Machine-learning estimates, not calculations

- ZnSe(110) with a BaNiO3(11-20) overlayer: ML-predicted r²SCAN+rVV10 work of separation 0.54 J/m²
- HgPo(110) with a Co2FeAl(110) overlayer: ML-predicted r²SCAN+rVV10 work of separation 2 J/m²
- TiAlN2(001) [rock salt (100)] with a hexagonal NbN(10-10) overlayer: ML-predicted r²SCAN+rVV10 work of separation 4.25 J/m²
- P6/mmm YSi2(10-11) on P-3m1 La2O2S(0001): ML-predicted r²SCAN+rVV10 (remark: this method failed a lab check: work of separation) work of separation 0.91 J/m²